# Predictions of a model fitted to DFT for materials that may not exist

[ML-r²SCAN+rVV10] amorphous Si65Ga23Mg12 oxide (remark: a learned potential made the glass): per-atom formation energy = -2.73 eV/atom
[ML-r²SCAN, quasi-harmonic to first order] Ca-Ti-Fe compound Ca3TiFe4 (Im-3m): r²SCAN orientation-averaged coefficient of linear thermal expansion at 300 K = 15.7 10⁻⁶/K
[ML-DFT (r2SCAN)] a-As9S16Sb67Te8 (remark: a learned potential made the glass): static dielectric constant ε_0 = 41.2
[ML-DFT (r2SCAN)] BaCo electrode on a-HfO2 (remark: a learned potential made the glass; this method failed a lab check): eWF = 3.27 eV
[ML-r²SCAN+rVV10 with HSE06 band edges] AlHS (Pnnm), interstitial H (remark: further charges may be stable): trap level E_t − E_v (0/-) = 2.67 eV
[ML-r²SCAN+rVV10 with HSE06 band edges] Nb(110) (Im-3m) on top of Mg2Si(111) (Fm-3m) (remark: this method failed a lab check): electron Schottky barrier = -0.09 eV
[ML-DFT (r2SCAN)] NbV3IrPt4Rh6 (C2/m): G-modulus = 140 GPa
[ML-r²SCAN+rVV10 with HSE06 band edges] Pbam Bi2Al4O9(001) on R-3c Al2O3(01-12): valence band step from Al2O3 to Bi2Al4O9 = 1.17 eV
[ML-DFT (r2SCAN)] Rb-Ir-Sn compound Rb6IrSn2 (R-3m): ΔE_f = -0.06 eV/atom
[ML-DFT (r2SCAN)] Ba2CaIn3Ge4 (barium calcium indium germanide) (P-4m2): bulk modulus K = 43.8 GPa
[ML-r²SCAN+rVV10] MgCd2ZnS4 (Imma): ΔE_f = -0.96 eV/atom
[ML-r²SCAN+rVV10] LiCd2AuS4 (lithium cadmium gold sulfide) (P3112), (2-1-14) face: surface energy γ = 0.51 J/m²